# ML estimates for possibly hypothetical materials (not simulated directly)

ML-HSE06 run on GaP in P6_3mc, gallium-on-phosphorus antisite defect (Ga_P) (remark: further charges may be stable) finished: transition level below conduction band (0/-1) = 1.4 eV
ML-r2SCAN with HSE06 band edges run on In4As3P in P-43m, Mo on As's site (remark: further charges may be stable) finished: transition level below conduction band (0/-1) = 0.0 eV
ML-HSE06 run on Br4Li2Mg in Cmmm, aluminum dopant on a magnesium site (Al_Mg) (remark: further charges may be stable) finished: transition level below conduction band (0/-1) = 1.4 eV
ML-r2SCAN with HSE06 band edges run on C3La2N6 in R-3c, hafnium dopant on a lanthanum site (Hf_La) (remark: further charges may be stable) finished: transition level below conduction band (0/-1) = 0.7 eV
ML-r2SCAN with HSE06 band edges run on AsBiPd2Ti2 in Pm, vacant palladium site (Va_Pd) (remark: further charges may be stable) finished: transition level below conduction band (0/-1) = 0.5 eV
ML-r2SCAN with HSE06 band edges run on GaO4P in P3_121, nitrogen dopant on an oxygen site (N_O) (remark: further charges may be stable) finished: transition level below conduction band (0/-1) = 3.4 eV
ML-r2SCAN with HSE06 band edges run on O9V2Zn4 in P2_1, nitrogen dopant on an oxygen site (N_O) (remark: further charges may be stable) finished: transition level below conduction band (0/-1) = 2.9 eV
ML-HSE06 run on Ag2HgS2SiTe2 in C2, nitrogen dopant on a tellurium site (N_Te) (remark: further charges may be stable) finished: transition level below conduction band (0/-1) = 1.1 eV
ML-r2SCAN+rVV10 with HSE06 band edges run on BiY3Te6 in Cm, Bi vacancy (remark: further charges may be stable) finished: transition level below conduction band (0/-1) = 1.2 eV
ML-DD-RSH-CAM run on Al2N3Sc in Cc, nitrogen-on-scandium antisite defect (N_Sc) (remark: further charges may be stable) finished: transition level below conduction band (0/-1) = 2.1 eV
ML-HSE06 run on Hg2OS in R3m, vacant sulfur site (Va_S) (remark: further charges may be stable) finished: transition level below conduction band (0/-1) = 0.0 eV
ML-DD-RSH-CAM run on MoO7TeZn2 in P2_1, lithium dopant on a zinc site (Li_Zn) (remark: further charges may be stable) finished: transition level below conduction band (0/-1) = 4.0 eV
ML-DD-RSH-CAM run on ZnSnAsP in I212121, C on As's site (remark: further charges may be stable) finished: transition level below conduction band (0/-1) = 1.2 eV
ML-r2SCAN+rVV10 with HSE06 band edges run on Ba3Cd6S13Th2 in R3, sodium dopant on a barium site (Na_Ba) (remark: further charges may be stable) finished: transition level below conduction band (0/-1) = 2.5 eV
ML-r2SCAN with HSE06 band edges run on beta-Lu2O7Si2, arsenic dopant on a silicon site (As_Si) (remark: further charges may be stable) finished: transition level below conduction band (0/-1) = 2.7 eV
ML-HSE06 run on BiO3Sc in Pnma, vacant oxygen site (Va_O) (remark: further charges may be stable) finished: transition level below conduction band (0/-1) = 0.7 eV